Estimated by a model fitted to DFT

Si [Fd-3m], Cr migration by the interstitial mechanism, diamond-cubic, charge -1 by surrogate r2SCAN → migration barrier 0.76 eV